formula	symmetry	case	functional	remark	result
Ba2Pt2Ga	C2/c	-	ML-r2SCAN+rVV10	-	modulus of elasticity in shear 23.7 GPa
Al2MgGeP4	Pc	-	ML-r2SCAN+rVV10	-	hole mass 0.69 m0
crystalline W3HfN4/a-HfSiO4, interfacial oxygen 2 nm⁻²	-	-	ML-r2SCAN	a learned potential made the glass	work of adhesion Wad for rigid separation 1.28 J/m^2
Ti2InSn	I4/mmm	-	ML-r2SCAN	-	predicted energy band gap 0.00 eV
Cs2LiNbS4	Fddd	-	ML-r2SCAN+rVV10, without spin-orbit coupling, averaged at 300 K, over all directions	-	⟨mh*⟩ 2.51 m0
NbPO5	C2/c	(421) surface	ML-RPBE	-	energy of sulfur adsorption with the revised Perdew–Burke–Ernzerhof (RPBE) functional 1.19 eV
BaGe6/AlN (10-10) Schottky contact	-	-	ML-r2SCAN with HSE06 band edges	this method failed a lab check	n-type Schottky barrier 2.27 eV
ML PtS2 in contact with Sb (0001)	-	-	ML-r2SCAN+rVV10	-	work of adhesion W_adh for rigid separation 0.26 J/m^2
(010)-oriented Ca2Sb2S7 surface	Imm2	from the bulk band edges	ML-r2SCAN+rVV10	-	IP 6.11 eV
Li2Y4Ni3SbAu	Pm	-	ML-r2SCAN	-	E_form -0.56 eV per atom
Pr2AlAs2HO10	P-1	(001) surface, from the bulk band edges	ML-HSE06	4f levels left out	IP 8.00 eV
amorphous indium oxynitride (N/(N+O) = 0.19)	-	-	ML-r2SCAN with HSE06's shift	a learned potential made the glass; this method failed a lab check	predicted Tauc-plot optical bandgap 1.73 eV
GaV3Ti3	Fd-3m	-	ML-r2SCAN	-	E_form -0.10 eV per atom
interface of CaTiO3 with Ba0.5Pb0.5Sn0.25Ti0.75O3, pseudomorphic on SrTiO3(001)	-	-	an ML model of a dielectric-dependent hybrid+SOC	this method failed a lab check	conduction band offset ΔEc (positive if lower in CaTiO3) -0.36 eV
IrHfY2O7	Ibca	-	ML-r2SCAN+U	-	modulus of elasticity in shear 86 GPa
CaCu2GeSe2S2	C2/m	-	ML-r2SCAN+rVV10	-	bulk elastic modulus 60 GPa